Surrogate-model predictions

[ML-estimated r2SCAN+rVV10] Pm-3m Fe4N(111)/I4/mmm Gd2BiO2(001) stack: ideal work of separation = 2.98 J/m2
[ML-estimated r2SCAN+rVV10] P63/mmc RhTe(10-10) on P42/mnm TaO2(101): ideal work of separation = 0.72 J/m2
[ML-estimated r2SCAN+rVV10] I4/mcm W2B(101)/Pm-3m ZrRu(100) stack: ideal work of separation = 5.6 J/m2
[ML-estimated r2SCAN+rVV10] R-3m RbTmS2(10-14)/Fm-3m K2Te(110) stack: ideal work of separation = 0.37 J/m2
[ML-estimated r2SCAN+rVV10] Pm-3m Ti3InN(100)/F-43m BeTe(110) stack (remark: this method failed a lab check: work of separation): ideal work of separation = 1.43 J/m2
[ML-estimated r2SCAN+rVV10] Cmcm YSi(111)/Imma Ca3GeO(121) stack (remark: this method failed a lab check: work of separation): ideal work of separation = 1.15 J/m2
[ML-estimated r2SCAN+rVV10] Fm-3m Co2MnGa(100)/P4/mmm MnGa(001) stack: ideal work of separation = 5.13 J/m2
[ML-estimated r2SCAN+rVV10] Pm-3m NbIr3(110)/Pnma PrScO3(100) stack (remark: this method failed a lab check: work of separation): ideal work of separation = 2.52 J/m2
[ML-estimated r2SCAN+rVV10] P4/mmm MnPd(110) on F-43m GaAs(111)B (remark: this method failed a lab check: work of separation): ideal work of separation = 2.08 J/m2
[ML-estimated r2SCAN+rVV10] Pm-3m TiIr3(111)/Pm-3m LaZn(110) stack: ideal work of separation = 3.53 J/m2
[ML-estimated r2SCAN+rVV10] I4/mmm NbPd3(001)/P-3m1 La2O2Se(01-11) stack (remark: this method failed a lab check: work of separation): ideal work of separation = 2.08 J/m2
[ML-estimated r2SCAN+rVV10] P4/mmm MnPt(001)/Cmcm NbB(010) stack: ideal work of separation = 4.28 J/m2
[ML-estimated r2SCAN+rVV10] P-3m1 Ta2C(0001)/P6/mmm YSi2(10-11) stack: ideal work of separation = 3.88 J/m2
[ML-estimated r2SCAN+rVV10] P4/mbm V3B2(201)/P4/mmm MnGa(001) stack: ideal work of separation = 4.5 J/m2
[ML-estimated r2SCAN+rVV10] P6_3/mmc PtSn(10-10)/F-43m Li2AgSb(110) stack (remark: this method failed a lab check: work of separation): ideal work of separation = 1.24 J/m2
[ML-estimated r2SCAN+rVV10] N-terminated MoN(11−20) with a Tl(0001) overlayer (remark: this method has passed no lab check, and failed one on pairs that react): ideal work of separation = 0.85 J/m2
[ML-estimated r2SCAN+rVV10] P-3m1 Co2AlSi2(0001)/Fm-3m NaCl(100) stack (remark: this method failed a lab check: work of separation): ideal work of separation = 0.3 J/m2
[ML-estimated r2SCAN+rVV10] P6_3/mmc Zr2InN(10-10)/P-3m1 Ag2F(01-11) stack: ideal work of separation = 2.09 J/m2
[ML-estimated r2SCAN+rVV10] Pm-3m SrTl(110)/P6_3/mmc AgAlO2(10-10) stack (remark: this method failed a lab check: work of separation): ideal work of separation = 1.25 J/m2
[ML-estimated r2SCAN+rVV10] Al3Sc(111) on SnO2(101) (rutile structure) (remark: this method failed a lab check: a work of adhesion's change between two substrates): ideal work of separation = 3.71 J/m2
[ML-estimated r2SCAN+rVV10] β-gallia-type Al2O3(100) with a Rh(111) overlayer (remark: this method failed a lab check: a work of adhesion's change between two substrates): ideal work of separation = 0.79 J/m2
[ML-estimated r2SCAN+rVV10] Fm-3m Al(110) on P63/mmc Nb2GaC(10-10): ideal work of separation = 2.12 J/m2
[ML-estimated r2SCAN+rVV10] P6_3/mmc Os(10-11)/R-3 Y6WO12(10-11) stack (remark: this method failed a lab check: work of separation): ideal work of separation = 2.42 J/m2
[ML-estimated r2SCAN+rVV10] I4/m Zr5Te4(100)/F-43m CdTe(110) stack (remark: this method failed a lab check: work of separation): ideal work of separation = 0.33 J/m2
[ML-estimated r2SCAN+rVV10] R-3m RbDyS2(10-14)/I-42d AgInSe2(110) stack: ideal work of separation = 0.58 J/m2
[ML-estimated r2SCAN+rVV10] Cmcm ScGe(111) on I41/a CaZnF4(001) (remark: this method failed a lab check: work of separation): ideal work of separation = 1.16 J/m2
[ML-estimated r2SCAN+rVV10] P4/mmm CoPt(001)/Pm-3m HfIr3(111) stack: ideal work of separation = 4.75 J/m2
[ML-estimated r2SCAN+rVV10] P63/mmc Ti3Al(10-10) on Fm-3m Rb2S(111) (remark: this method failed a lab check: work of separation): ideal work of separation = 1.06 J/m2
[ML-estimated r2SCAN+rVV10] Fm-3m Cu(111)/P6_3/mmc Co(10-10) stack: ideal work of separation = 3.65 J/m2
[ML-estimated r2SCAN+rVV10] Pm-3m BaMoO3(110)/Pm-3m LaPd3(100) stack: ideal work of separation = 1.51 J/m2
[ML-estimated r2SCAN+rVV10] P63/mmc SrCuAs(0001) on Cmc21 K2S3(110): ideal work of separation = 1.01 J/m2
[ML-estimated r2SCAN+rVV10] Fm-3m Cu(100)/C2/m TaTe2(20-1) stack: ideal work of separation = 1.26 J/m2